# Predictions of a model fitted to DFT for known or invented materials

| compound | symmetry | system | method | remark | result |
|---|---|---|---|---|---|
| OsY<sub>2</sub>NaO<sub>6</sub> | P2<sub>1</sub>/c | - | ML-DFT (r2SCAN) | - | electron effective mass 5.9 m_e |
| Sr2InMg3 | P-1 | - | ML-DFT (r2SCAN) | - | free-carrier plasma frequency 3.04 eV |
| SnAu<sub>3</sub>Y<sub>4</sub> | P4/mmm | - | ML-DFT (r2SCAN) | - | free-carrier plasma frequency 4.00 eV |
| ScBO<sub>3</sub> | R-3c | nitrogen atom occupying an oxygen lattice site (NO) | ML-hybrid DFT (HSE06) | further charges may be stable | (+/0) CTL above the VBM 1.63 eV |
| silica covered by Sb<sub>3</sub>Al | - | - | ML-DFT (r2SCAN) | a learned potential made the glass; this method failed a lab check | WF_eff 4.11 eV |
| C<sub>4</sub>H<sub>5</sub>CdN<sub>2</sub>O<sub>4</sub>P | P2<sub>1</sub>/c | - | ML-r²SCAN+rVV10 | - | G 12.5 GPa |
| Au(001) on CaO(001) (rock salt structure) | - | - | ML-r²SCAN+rVV10 with HSE06 band edges | - | Schottky barrier Φ<sub>n</sub> 3.43 eV |
| Ti<sub>2</sub>BaO<sub>5</sub> (111) surface | Pmmn | from the bulk band edges | ML-hybrid DFT (HSE06) | - | ionization energy 6.98 eV |
| Th<sub>2</sub>S<sub>3</sub> (101) surface | Pnma | - | ML-RPBE | - | RPBE-calculated oxygen adsorption energy ΔE_O* -2.86 eV |
| amorphous Si<sub>0.83</sub>La<sub>0.17</sub>O<sub>0.958</sub>N<sub>0.638</sub> | - | - | ML-DFT (r2SCAN) | a learned potential made the glass | zero-frequency dielectric constant 9.4 |
| Cr<sub>4</sub>BaS<sub>7</sub> | P2<sub>1</sub>/c | lithium atom occupying a barium lattice site (LiBa), at the chemical potential limit most favorable to the defect | ML-r²SCAN+rVV10 with HSE06 band edges | further charges may be stable | defect formation energy with E<sub>F</sub> halfway between the VBM and CBM 0.62 eV |
| I4/mmm Ba2ZrO4(001) on P-421m AgYTe2(001) | - | - | ML-r²SCAN+rVV10 | this method failed a lab check | work of separation (WoS) 0.82 J/m2 |
| amorphous Al<sub>18</sub>As<sub>25</sub>S<sub>57</sub> (at.%) | - | - | ML-r²SCAN+D3 | a learned potential made the glass | formation energy -0.49 eV atom⁻¹ |
| Ga<sub>3</sub>LaTe<sub>6</sub> (113) surface | P-4m2 | - | ML-DFT (r2SCAN) | - | surface energy σ 0.33 J/m2 |
| TlHF<sub>2</sub> (100) surface | Pa-3 | - | ML-DFT (r2SCAN) | - | surface energy σ 0.15 J/m2 |
| Zn<sub>2</sub>Ti<sub>3</sub>Ra<sub>3</sub>As<sub>2</sub>O<sub>16</sub> | R-3 | - | ML-hybrid DFT (HSE06) | - | estimated band-gap energy 4.46 eV |
| amorphous Co<sub>67</sub>B<sub>21</sub>C<sub>12</sub> (at.%) | - | - | ML-DFT (r2SCAN) | a learned potential made the glass | formation energy 0.14 eV atom⁻¹ |
| Ca2ZnSnO5 | Cmc21 | O vacancy | ML-r²SCAN with HSE06 band edges | further charges may be stable | (+/0) CTL above the VBM 2.76 eV |
| Rb<sub>2</sub>CsBO<sub>3</sub> | Pmmn | absolute temperature 300 K | ML-DFT (r2SCAN) | - | isotopically pure lattice thermal conductivity 0.82 W m⁻¹ K⁻¹ |
| Al<sub>2</sub>TeO<sub>6</sub> (013) surface | P2/c | - | ML-r²SCAN+rVV10 | - | ionization energy 7.54 eV |
| TiGa<sub>3</sub>(112) on top of scandium borate (10-14) | - | - | ML-r²SCAN+rVV10 with HSE06 band edges | this method failed a lab check | Schottky barrier Φ<sub>n</sub> 1.88 eV |
| Bi<sub>3</sub>Hf<sub>6</sub>YNd<sub>2</sub>O<sub>21</sub> | P4<sub>2</sub>/nnm | - | ML-DFT (r2SCAN) | - | isotopically pure average lattice thermal conductivity at 300 K (r2SCAN, BTE) 1.76 W m⁻¹ K⁻¹ |
| U10Ge7 | P-31m | - | ML-DFT (r2SCAN) | - | intrinsic resistivity at 300 K 148 μΩ·cm |
| zirconia covered by crystalline NbW | - | - | ML-DFT (r2SCAN) | a learned potential made the glass; this method failed a lab check | WF_eff 3.79 eV |
| amorphous SiO2/HfO2 with an oxide layer of 50% Sc and 50% Yb | - | - | ML-DFT (r2SCAN) | a learned potential made the glass; this method failed a lab check; the HfO2 is largely crystalline | threshold voltage shift -0.179 V |
| BiCdCu (100) surface | Pnma | - | ML-r²SCAN+rVV10 | - | surface energy σ 0.61 J/m2 |
| V<sub>2</sub>CaSe<sub>4</sub> | C222<sub>1</sub> | - | ML-r²SCAN+U and HSE06 | - | static relative permittivity 17.6 |
| CsRb6NaO4 | P3m1 | - | ML-r²SCAN+rVV10 | - | hole effective mass 7.2 m_e |
| monolayer bismuth selenide in contact with dicalcium nitride | - | - | ML-r²SCAN+rVV10 | - | work of separation without relaxation 2.79 J/m2 |
| Ir<sub>2</sub>CoTc<sub>4</sub>W | P1 | - | ML-DFT (r2SCAN) | - | intrinsic resistivity at 300 K 42.6 μΩ·cm |
| BaSb | P-6m2 | - | ML-r²SCAN+rVV10 | - | G 15.7 GPa |
| La<sub>6</sub>Si<sub>3</sub>Mo<sub>3</sub>N<sub>4</sub> | F222 | - | ML-DFT (r2SCAN) | - | G 51 GPa |